Surrogate-model predictions (not simulated directly).

At the ML-r²SCAN level, RbMg2MnF7 in P21 (at 300 K) shows a specific-heat-weighted anharmonic phonon linewidth in percent of frequency of 4.84. According to ML-r2SCAN+U, MnAl2Te2S2 in P21/m (at 300 K) has a specific-heat-weighted anharmonic phonon linewidth in percent of frequency of 1.73.